Values estimated by a neural network for real and hypothetical materials (not first-principles results):

Q: What does ML-HSE06 give for AcAlO3(210) surface (Pm-3m) (from the bulk band edges)?
A: The ionisation energy is 6.15 eV.

Q: What does ML-HSE06 give for F5GaSi(112) surface (Immm) (from the bulk band edges)?
A: The ionisation energy is 7.94 eV.

Task: estimate the ML-r²SCAN result for Co2O2S(001) surface (I4/mmm) (from the bulk band edges).
Answer: ionisation energy 6.08 eV

Q: What does ML-HSE06 give for S3Y(102) surface (P21/m) (from the bulk band edges)?
A: The ionisation energy is 6.19 eV.

Task: estimate the ML-HSE06 result for MoS4Si(010) surface (P-1) (from the bulk band edges).
Answer: ionisation energy 6.11 eV

Task: estimate the ML-r²SCAN+rVV10 result for CoCs2S2(010) surface (Ibam) (from the bulk band edges).
Answer: ionisation energy 2.64 eV

Q: What does ML-HSE06 give for As6Be4N12Se(110) surface (I-43m) (from the bulk band edges)?
A: The ionisation energy is 7.53 eV.

Q: What does ML-r²SCAN+rVV10 give for the (010) surface of K2MnSe2 (Ibam) (from the bulk band edges)?
A: The ionisation energy is 3.61 eV.

Q: What does ML-HSE06 give for the (0001) surface of Ag3Cr6O11 (P-3m1) (from the bulk band edges)?
A: The ionisation energy is 4.52 eV.

Task: estimate the ML-HSE06 result for Mg2NNa2O9P3(210) surface (P213) (from the bulk band edges).
Answer: ionisation energy 7.69 eV

Task: estimate the ML-r²SCAN+rVV10 result for Ge2OTe(110) surface (Pmc21) (from the bulk band edges).
Answer: ionisation energy 4.64 eV

Task: estimate the ML-r²SCAN result for S4Sc2Zn thiospinel(111) surface (from the bulk band edges).
Answer: ionisation energy 4.93 eV

Task: estimate the ML-r²SCAN result for a (111)-oriented surface of hafnium germanate (HfGeO4) (P-1) (from the bulk band edges).
Answer: ionisation energy 7.85 eV

Task: estimate the ML-r²SCAN+U+rVV10 result for C4H6Mn2O6(10-3) surface (P21/c) (from the bulk band edges).
Answer: ionisation energy 5.16 eV

Task: estimate the ML-HSE06 result for the (100) surface of Ra2BiIrO6 (P-1) (from the bulk band edges).
Answer: ionisation energy 3.51 eV

Task: estimate the ML-r²SCAN result for the (010) surface of NaZrF5 (Immm) (from the bulk band edges).
Answer: ionisation energy 9.50 eV

Task: estimate the ML-r²SCAN+rVV10 result for S4Te3Y4(20-3) surface (C2/m) (from the bulk band edges).
Answer: ionisation energy 5.67 eV

Task: estimate the ML-r²SCAN result for the (100) surface of Sr2Sn (Pnma) (from the bulk band edges).
Answer: ionisation energy 2.27 eV

Q: What does ML-r²SCAN+rVV10 give for AgBiO2(001) surface (Imm2) (from the bulk band edges)?
A: The ionisation energy is 4.65 eV.

Q: What does ML-r²SCAN give for Ba4O8RhTa(110) surface (Cmmm) (from the bulk band edges)?
A: The ionisation energy is 2.70 eV.

Q: What does ML-HSE06 give for Bi2FeS6Sc(10-1) surface (P21/c) (from the bulk band edges)?
A: The ionisation energy is 6.04 eV.

Task: estimate the ML-HSE06 result for SSeZn2(011) surface (Pna21) (from the bulk band edges).
Answer: ionisation energy 6.55 eV

Task: estimate the ML-r²SCAN result for the (110) surface of HfOS (P213) (from the bulk band edges).
Answer: ionisation energy 6.86 eV

Task: estimate the ML-HSE06 result for ClF6HgP(111) surface (C2) (from the bulk band edges).
Answer: ionisation energy 9.48 eV

Q: What does ML-r²SCAN+U give for a (121)-oriented surface of manganese uranate (MnUO4) (Imma) (from the bulk band edges)?
A: The ionisation energy is 5.67 eV.

Task: estimate the ML-r²SCAN+U result for the (111) surface of Mg5CoO6 (C2/m) (from the bulk band edges).
Answer: ionisation energy 4.85 eV

Task: estimate the ML-HSE06 result for the (101) surface of Na2GaBO4 (I-4) (from the bulk band edges).
Answer: ionisation energy 6.21 eV

Task: estimate the ML-HSE06 result for O2RbSc(11-20) surface (R-3m) (from the bulk band edges).
Answer: ionisation energy 4.24 eV

Task: estimate the ML-HSE06 result for Cl2NpO2PaSe2(10-1) surface (P-1) (from the bulk band edges).
Answer: ionisation energy 6.58 eV

Task: estimate the ML-r²SCAN+rVV10 result for Ca5FSb3(101) surface (I4/mcm) (from the bulk band edges).
Answer: ionisation energy 2.99 eV

Task: estimate the ML-HSE06 result for the (02-21) surface of Zn4Ta2O9 (P-3c1) (from the bulk band edges).
Answer: ionisation energy 7.74 eV

Task: estimate the ML-r²SCAN result for a (100)-oriented surface of hafnia (HfO2) (P41212) (from the bulk band edges).
Answer: ionisation energy 6.51 eV